AuNb14W [Cmmm] by ML-r2SCAN meta-GGA → electronic DOS g(E_F) 0.9 per eV per atom